Estimated by a model fitted to DFT

crystal; symmetry; system; method; migration barrier [eV]
4H-SiC; #186; diffusion of the Hf_Si-V_Si complex, charge state -2; estimated HSE06; 3.93